## P$_{2}$PtSi$_{3}$ in P1, no. 1, Se$_{P}$ defect
ML-DD-RSH-CAM results
remark: further charges may be stable
(+1/0) level's depth below the conduction band minimum: 0.00 eV